compound & space group & case & method & lattice thermal conductivity κ_l in the absence of isotopic disorder [W m⁻¹ K⁻¹] \\
\hline
BaSn3S4 & Cmcm, no. 63 & absolute temperature 300 K & ML-r2SCAN+rVV10 & 1.19 \\